At the ML-r2SCAN, quasi-harmonic to first order level, Mg₆YCa₅ [Immm] shows a r²SCAN orientation-averaged coefficient of linear thermal expansion at 300 K of 18.7 ×10⁻⁶ K⁻¹.
At the ML-r2SCAN, quasi-harmonic to first order level, Al₂Rh₃Lu₃ [Ia3̄d] shows a r²SCAN orientation-averaged coefficient of linear thermal expansion at 300 K of 9.6 ×10⁻⁶ K⁻¹.
At the ML-r²SCAN level, AsVO5 [P212121] shows an orientation-averaged linear expansion coefficient α(300 K) of 11.0 ×10⁻⁶ K⁻¹.
At the ML-r2SCAN, quasi-harmonic to first order level, MgTlRbCl₄ [Pnma] shows a r²SCAN orientation-averaged coefficient of linear thermal expansion at 300 K of 32.5 ×10⁻⁶ K⁻¹.
At the ML-r2SCAN, quasi-harmonic to first order level, Sc3MgO [Pm-3m] shows a r²SCAN orientation-averaged coefficient of linear thermal expansion at 300 K of 10.6 ×10⁻⁶ K⁻¹.
At the ML-r2SCAN, quasi-harmonic to first order level, FeAl₃Hf₂C₃ [C2/m] shows a r²SCAN orientation-averaged coefficient of linear thermal expansion at 300 K of 6.7 ×10⁻⁶ K⁻¹.
According to ML-r²SCAN, Al₇ScN₈ [Pmmm] has an orientation-averaged linear expansion coefficient α(300 K) of 3.5 ×10⁻⁶ K⁻¹.
According to ML-r2SCAN, quasi-harmonic to first order, CeYAsO₆ [P2₁/m] has a r²SCAN orientation-averaged coefficient of linear thermal expansion at 300 K of 7.9 ×10⁻⁶ K⁻¹.
According to ML-r²SCAN, Nb₆O [Pmma] has an orientation-averaged linear expansion coefficient α(300 K) of 6.3 ×10⁻⁶ K⁻¹.
According to ML-r2SCAN, quasi-harmonic to first order, InPdRhY [F4̄3m] has a r²SCAN orientation-averaged coefficient of linear thermal expansion at 300 K of 14.9 ×10⁻⁶ K⁻¹.
According to ML-r2SCAN+rVV10, mercury selenide (HgSe) [Pnma] has an orientation-averaged linear expansion coefficient α(300 K) of 19.7 ×10⁻⁶ K⁻¹.
At the ML-r2SCAN+rVV10, quasi-harmonic to first order level, silver gallium sulfide (AgGaS₂) [P2₁/c] shows a r²SCAN orientation-averaged coefficient of linear thermal expansion at 300 K of 9.8 ×10⁻⁶ K⁻¹.
At the ML-r2SCAN, quasi-harmonic to first order level, Hf₃Y₂ [Cmcm] shows a r²SCAN orientation-averaged coefficient of linear thermal expansion at 300 K of 8.4 ×10⁻⁶ K⁻¹.
According to ML-r2SCAN, quasi-harmonic to first order, Ni₁₁Re₂₁CuSc₁₉ [P4̄m2] has a r²SCAN orientation-averaged coefficient of linear thermal expansion at 300 K of 6.8 ×10⁻⁶ K⁻¹.
At the ML-r²SCAN level, Na2GeSiS4 [Pmn21] shows an orientation-averaged linear expansion coefficient α(300 K) of 22.7 ×10⁻⁶ K⁻¹.
At the ML-r²SCAN level, OsW₇C₈ [P6̄m2] shows an orientation-averaged linear expansion coefficient α(300 K) of 3.9 ×10⁻⁶ K⁻¹.
At the ML-r2SCAN+rVV10 level, In₄Al₈Sb₉P₃ [P4̄3m] shows an orientation-averaged linear expansion coefficient α(300 K) of 4.8 ×10⁻⁶ K⁻¹.
According to ML-r²SCAN, Pd₅La [P6/mmm] has an orientation-averaged linear expansion coefficient α(300 K) of 11.8 ×10⁻⁶ K⁻¹.
According to ML-r2SCAN, quasi-harmonic to first order, ZnNi₃La₄ [R3̄m] has a r²SCAN orientation-averaged coefficient of linear thermal expansion at 300 K of 14.3 ×10⁻⁶ K⁻¹.
According to ML-r²SCAN, Ge₃Sn [P4/n] has an orientation-averaged linear expansion coefficient α(300 K) of 7.0 ×10⁻⁶ K⁻¹.
According to ML-r2SCAN, quasi-harmonic to first order, AgNa₆BSe₂O₃ [P3̄m1] has a r²SCAN orientation-averaged coefficient of linear thermal expansion at 300 K of 25.0 ×10⁻⁶ K⁻¹.
At the ML-r2SCAN+rVV10 level, antimony pentoxide (Sb₂O₅) [Pmmn] shows an orientation-averaged linear expansion coefficient α(300 K) of 3.8 ×10⁻⁶ K⁻¹.
At the ML-r2SCAN, quasi-harmonic to first order level, Zr₂Mg₃S₅ [P6₃/mmc] shows a r²SCAN orientation-averaged coefficient of linear thermal expansion at 300 K of 11.0 ×10⁻⁶ K⁻¹.
According to ML-r2SCAN, quasi-harmonic to first order, Ir₅Cr₂Nb₁₇ [C2/m] has a r²SCAN orientation-averaged coefficient of linear thermal expansion at 300 K of 6.0 ×10⁻⁶ K⁻¹.